According to ML-r²SCAN, CaW4Ru45Os6 (space group P-6m2) has a density of 13.8 g/cm³.

At the ML-GGA-PBEsol level, Ti₂SnO₂ (space group C2/m, #12) shows a density of 5.70 g/cm³.

At the ML-r²SCAN level, ScZnPd₄In₂ (space group R-3m, #166) shows a density of 9.7 g/cm³.

At the ML-r²SCAN+rVV10 level, HgAl₂O₄ (space group Fd-3m, #227) shows a density of 6.99 g/cm³.

According to ML-r²SCAN+rVV10, BiSnGeN3 (space group Pnma) has a density of 7.43 g/cm³.

At the ML-PBE0 level, Al₁₆P₈I₁₃Cl₁₁ (space group P1, #1) shows a density of 2.89 g/cm³.

According to ML-rev-vdW-DF2, ZrSnClF₅ (space group P-3c1, #165) has a density of 4.30 g/cm³.

At the ML-r²SCAN level, Y4Ni2PtAu (space group R-3m) shows a density of 8.67 g/cm³.